Machine-learned estimates follow: all values approximate what the named method would give, and none is a calculation or measurement. Some random noise has been added.

Here the best-site segregation energy (interface minus semiconductor interior) for an extra Sc atom between lattice sites sitting between the V3Rh film and the SiGe(001) surface (remark: an idealized interface) is given by surrogate r2SCAN as -3.5 eV.
With surrogate r2SCAN, the interfacial dopant segregation energy for Ge substituting for Si at the interface between Pt3Ga (relaxed from COD 1523390) and Si(001) (remark: an idealized interface) is -0.1 eV.
Turning to a film of Co(0001) on ZrO2(001) (baddeleyite structure) with C at a coverage of 0.13 ML at the interface (remark: not checked against measurements), the surrogate r2SCAN relaxed work of adhesion amounts to 1.7 J/m².
The surrogate HSE06 binding energy (positive if they attract) (between neutral defects) for a Re(Ge)-In(Ge) pair in zincblende Si0.5Ge0.5 (ordered arrangement of the alloy atoms) is 0.5 eV.
Question: For a film of CoAl(110) on MgO(001) (rock salt structure) with 0.60 ML of O at the interface (remark: this method failed a lab check: a work of adhesion's change between two substrates), what is the film-substrate work of separation (including relaxation, with the impurity remaining on the surface where it is more stable) in surrogate r²SCAN+rVV10? Answer: 1.5 J/m².
Estimated interfacial work of separation (both surfaces relaxed, impurity retained by the one that binds it more strongly) for Bi(0001) bonded to Mo-ended SrMoO3(001) (cubic perovskite structure) with 10.0 Cl atoms per square nanometre in between (remark: this method has passed no lab check, and failed one on pairs that react) (surrogate r²SCAN+rVV10): about 1.10 J/m².
Entry for a complex of O at an interstitial site and Ti at an interstitial site in zinc blende indium phosphide (F-43m): surrogate HSE06 binding energy Eb (neutral pair from neutral constituents, isolated defects minus complex) = 2.47 eV.
When the nitrogen–hydrogen complex (N_Ge–H_i) in zinc-blende SiGe (an ordered alloy) is treated with surrogate HSE06, the binding energy (positive if they attract) (between neutral defects) is about 2.72 eV.
The surrogate HSE06 data give the Eb (neutral defects, energy cost of separating the pair) for the Br_O–N_i center in zircon-type ZrSiO4 as about 3.4 eV.
Entry for a film of Nb(110) on BaF2(110) (fluorite structure) with a sheet density of 7.5e14 B atoms per cm² at the interface (remark: this method failed a lab check: a work of adhesion's change between two substrates): surrogate r²SCAN+rVV10 work of adhesion (energy per area to part the interface into relaxed surfaces, leaving the impurity where the energy is lower) = 0.5 J/m².
Next is an interstitial H atom neighboring an interstitial F atom in zincblende Si₀.₅Ge₀.₅ (F4̄3m, No. 216, alloy with ordered site occupancy), where surrogate HSE06 puts the E_bind (neutral defects, > 0 is attractive) at 1.55 eV.
In surrogate r2SCAN, the separation energy per unit area (after relaxation, impurity kept on the side that minimizes the energy) associated with the In(101)/LaGaO3(120) (orthorhombic perovskite structure) boundary decorated with Cl at an areal density of 9.5 nm^-2 (remark: not checked against measurements) is 0.60 J/m².
